Compound	Space group	Case	Method	Ionisation energy [eV]
ZrPS2(001)	P21/m	from the bulk band edges	ML-HSE06	5.88